Surrogate-model predictions

Calculations on interstitial Li next to interstitial Ni in α-Al2O3 (R-3c) with estimated HSE yield an E_bind ((Li_i–Ni_i)^•••• from Li_i^• + Ni_i^•••, isolated defects minus complex) of -1.05 eV. With surrogate HSE, we obtain for a pair made of an I dopant on a P site and a C interstitial in InP (indium monophosphide) an E_bind ((I_P–C_i)^• from I_P^•• + C_i′, isolated defects minus complex) of 0.88 eV. Calculations on a pair made of an In dopant on a Zr site and a Ti dopant on a Zr site in monoclinic zirconium(IV) oxide with estimated HSE yield an E_bind ((In_Zr–Ti_Zr)^× from In_Zr^× + Ti_Zr^×, isolated defects minus complex) of 0.22 eV. With ML-estimated HSE, we obtain for a pair made of a Li dopant on a Zn site and a Mn interstitial in ZnO (zinc monoxide) an E_bind ((Li_Zn–Mn_i)^• from Li_Zn′ + Mn_i^••, isolated defects minus complex) of 1.78 eV. With ML-estimated HSE, we obtain for a pair made of a Na dopant on a Ge site and a Sb dopant on a Ge site in rutile germanium(IV) oxide (P4_2/mnm) an E_bind ((Na_Ge–Sb_Ge)′ from Na_Ge′′ + Sb_Ge^•, isolated defects minus complex) of 1 eV. Calculations on a pair made of a Zr dopant on a Ti site and a F interstitial in anatase (titanium(IV) oxide) with surrogate HSE yield an E_bind ((Zr_Ti–F_i)^• from Zr_Ti^× + F_i^•, isolated defects minus complex) of 0.11 eV. Calculations on a pair made of an Al dopant on an In site and a Mn interstitial in bixbyite diindium trioxide with ML-HSE yield an E_bind ((Al_In–Mn_i)^••• from Al_In^× + Mn_i^•••, isolated defects minus complex) of 0.69 eV. Calculations on a pair made of an Ag dopant on a Si site and a Pt dopant on a Si site in zincblende Si0.5Ge0.5 (ordered alloy phase) with ML-estimated HSE yield an E_bind ((Ag_Si–Pt_Si)′ from Ag_Si′ + Pt_Si^×, isolated defects minus complex) of 0.41 eV. With ML-HSE, we obtain for a pair made of substitutional Bi and a Mn interstitial in Si (elemental silicon) an E_bind ((Bi_Si–Mn_i)^• from Bi_Si^• + Mn_i^×, isolated defects minus complex) of 0.17 eV. Calculations on a pair made of a F interstitial and a Li interstitial in orthorhombic HfO2 (hafnium(IV) oxide) (Pca2_1) with ML-estimated HSE yield an E_bind ((F_i–Li_i)^× from F_i′ + Li_i^•, isolated defects minus complex) of 0.55 eV. Calculations on a pair made of a Mg dopant on a B site and an O interstitial in c-boron monoarsenide with estimated HSE yield an E_bind ((Mg_B–O_i)^× from Mg_B′ + O_i^× + h⁺, isolated defects minus complex) of 0.44 eV. Calculations on Y on Si's site next to a vacancy of Hf in HfSiO4 (I41/amd) with ML-HSE yield an E_bind (EF = Ev + Eg/2, isolated defects minus complex) of -0.63 eV. With ML-predicted HSE, we obtain for a pair made of a Se vacancy and a Cu interstitial in 2H-tungsten(IV) selenide an E_bind ((V_Se–Cu_i)^× from V_Se′ + Cu_i^•, isolated defects minus complex) of 1.3 eV. With ML-predicted HSE, we obtain for a pair made of a La dopant on a Ce site and a Nb dopant on a Ce site in ceria (ceric oxide) an E_bind ((La_Ce–Nb_Ce)^× from La_Ce′ + Nb_Ce^•, isolated defects minus complex) of 0.44 eV. With ML-estimated HSE, we obtain for a pair made of a Ti dopant on a Si site and an Y dopant on a Si site in orthorhombic Si2N2O (disilicon dinitride oxide) (Cmc2_1) an E_bind ((Ti_Si–Y_Si)′ from Ti_Si^× + Y_Si′, isolated defects minus complex) of 0.27 eV. With surrogate HSE, we obtain for a pair made of an Al dopant on a B site and a Cd dopant on a B site in h-boron nitride (P6_3/mmc) an E_bind ((Al_B–Cd_B)^• from Al_B^× + Cd_B^•, isolated defects minus complex) of 0.66 eV.